Rb4Au3Br (P21) by ML-r2SCAN -> C13 10 GPa
Ba3Sr3In8Pt4 (C2/m) by ML-r2SCAN -> C13 29 GPa
tetragonal Rh₂SnGa (P4/mmm, tetragonal) by ML-r2SCAN -> C13 151 GPa
tetragonal BaGaAlS₄ (P4/nbm, tetragonal) by ML-r2SCAN -> C13 18 GPa
rhombohedral Mn₂AsS₂ (R-3m, rhombohedral) by ML-r2SCAN+rVV10 -> C13 22 GPa
orthorhombic MgCrFe₂B₄ (Pmmm, orthorhombic) by ML-r2SCAN -> C13 67 GPa
trigonal Pr₆MgTiCd₃Pd₈ (P3m1, trigonal) by ML-r2SCAN -> C13 63 GPa
monoclinic SrMg₂Ga₂N₄ (Cm, monoclinic) by ML-r2SCAN -> C13 75 GPa
BaLa4In5 (P4/mmm) by ML-r2SCAN -> C13 37 GPa
orthorhombic BeAl₄S₇ (Pmn2₁, orthorhombic) by ML-r2SCAN -> C13 15 GPa
orthorhombic FeMn₂N₆ (Immm, orthorhombic) by ML-r2SCAN -> C13 93 GPa
tetragonal SmSnGa₃ (I4mm, tetragonal) by ML-r2SCAN -> C13 55 GPa